| Formula | Symmetry | Method | Efficiency of an ideal solar cell 0.5 μm thick by direct absorption [%] |
|---|---|---|---|
| rhombohedral Ge12H30IKN6O6 | R-3, No. 148 | ML-r²SCAN+rVV10 shifted to the HSE06 gap | 0 |
| K8Rb9Na4Cl3O9 | Cmc21 | ML-r²SCAN shifted to the HSE06 gap | 5 |
| trigonal silver barium copper fluoride AgBaCuF6 | P312, No. 149 | ML-r²SCAN shifted to the HSE06 gap | 26 |
| monoclinic ILi2O6Rb3 | C2/m, No. 12 | ML-r²SCAN shifted to the HSE06 gap | 0 |
| monoclinic C4H6Mn2O6 | P2_1/c, No. 14 | ML-r²SCAN+U shifted to the HSE06 gap | 0 |
| K5GeAs3 | Pnma | ML-r²SCAN+rVV10 shifted to the HSE06 gap | 28 |
| MoO(OH) | P21/m | ML-r²SCAN shifted to the HSE06 gap | 1 |
| rhombohedral strontium lanthanum tin oxide SrLa2SnO6 | R3, No. 146 | ML-r²SCAN shifted to the HSE06 gap | 0 |
| monoclinic strontium copper yttrium telluride SrCuYTe3 | P2_1/m, No. 11 | ML-r²SCAN shifted to the HSE06 gap | 15 |
| Ba6ZrO8 | I4/mmm | ML-r²SCAN+U shifted to the HSE06 gap | 0 |
| monoclinic AsCs2CuO4 | P2_1/m, No. 11 | ML-r²SCAN shifted to the HSE06 gap | 0 |
| monoclinic rubidium calcium protactinium sulfide Rb2CaPaS4 | P2/m, No. 10 | ML-r²SCAN+rVV10 shifted to the HSE06 gap | 11 |
| monoclinic Cl3Si | C2/m, No. 12 | ML-r²SCAN+rVV10 shifted to the HSE06 gap | 0 |
| tetragonal AlBa18Br6F6N9 | P-4m2, No. 115 | ML-r²SCAN shifted to the HSE06 gap | 14 |
| Cs5PSe4Cl2 | Amm2 | ML-r²SCAN+rVV10 shifted to the HSE06 gap | 2 |
| rhombohedral rubidium sodium cadmium bromide Rb3Na3CdBr8 | R-3m, No. 166 | ML-r²SCAN+rVV10 shifted to the HSE06 gap | 0 |